# A fitted model's guesses for possibly hypothetical materials (not calculations)

compound & space group & functional & m$_e$* [m0] \\
\hline
Hf4TiSn3O16 & P1 & ML-DFT-r2SCAN & 5.2 \\
monoclinic MgP$_2$H$_{30}$C$_{39}$O$_7$ & #14 & ML-r2SCAN+rVV10 & 6.8 \\
MgZnFe4Co4S10 & P2 & ML-DFT-r2SCAN & 4.7 \\
orthorhombic Cs$_3$O$_4$Ta & #44 & ML-DFT-r2SCAN & 0.51 \\
monoclinic CoCr$_7$F$_{44}$Rb$_7$Tl$_{14}$ & #14 & ML-r2SCAN+U & 6.6 \\
monoclinic Ca$_2$MgSb$_2$ & #14 & ML-r2SCAN+rVV10 & 0.68 \\
monoclinic AcMn$_2$O$_{12}$Sr$_3$W$_2$ & #4 & ML-r2SCAN+U & 3.0 \\
monoclinic Al$_2$BCl$_9$ & #5 & ML-r2SCAN+rVV10 & 1.85 \\
TaNbSi2Ag2O10 & Pnna & ML-DFT-r2SCAN & 2.44 \\
orthorhombic As$_3$InKNa$_5$ & #18 & ML-r2SCAN+rVV10 & 0.144 \\
triclinic B$_7$Be$_3$N$_{37}$Sc$_{28}$ & #1 & ML-DFT-r2SCAN & 0.75 \\
CaY2HfSe6 & P-1 & ML-r2SCAN+rVV10 & 0.66 \\
triclinic H$_2$NO$_3$Rb$_3$Ti & #2 & ML-DFT-r2SCAN & 0.54 \\
orthorhombic ordered BiTe$_{0.5}$S$_{2.5}$ & #59 & ML-HSE06 with spin-orbit coupling where it matters, over all directions & 0.28 \\
monoclinic Ca$_3$F$_6$O$_{18}$Se$_4$Te$_2$ & #14 & ML-r2SCAN+rVV10 & 2.62 \\
triclinic Cl$_6$HTcTl & #1 & ML-r2SCAN+rVV10 & 10.2 \\
rhombohedral AsCl6H8NPu & R-3 & ML-r2SCAN+rVV10 & 23.5 \\
monoclinic AcNb$_3$O$_9$ & #11 & ML-DFT-r2SCAN & 1.16 \\
orthorhombic IrS$_3$Sb & #62 & ML-DFT-r2SCAN & 0.69 \\
orthorhombic LiCoPaO4 & Imma, no. 74 & ML-r2SCAN+U & 12.3 \\
RbGaFe2F10 & P-1 & ML-r2SCAN+U & 32 \\
rhombohedral HfMgO$_{12}$P$_3$Ti & #161 & ML-r2SCAN+U & 17.5 \\
monoclinic Ca$_2$NiO$_9$V$_2$ & #11 & ML-r2SCAN+U & 4.6 \\
triclinic cesium dimolybdate & #2 & ML-DFT-r2SCAN & 17.2 \\
monoclinic ordered Rb$_{0.25}$Na$_{0.5}$K$_{0.25}$Br & #10 & ML-r2SCAN+rVV10 & 0.36 \\
monoclinic Fe$_8$Ga$_3$I$_{16}$K$_4$Tl & #9 & ML-r2SCAN+rVV10 & 8.9 \\
monoclinic GeS$_4$Th & #14 & ML-r2SCAN+rVV10 & 1.54 \\
triclinic CdH$_{24}$Li$_8$Na$_4$O$_{10}$Y$_{10}$ & #2 & ML-r2SCAN+rVV10 & 1.58 \\
tetragonal F$_{12}$IrTaTi$_2$ & #139 & ML-r2SCAN+U & 4.6 \\
KPaBr6 & C2 & ML-r2SCAN+rVV10 & 35 \\
monoclinic B$_4$Cl$_4$H$_{10}$NbS$_2$ & #4 & ML-r2SCAN+rVV10 & 19.0 \\
trigonal CFNSi$_2$ & #156 & ML-DFT-r2SCAN & 0.53 \\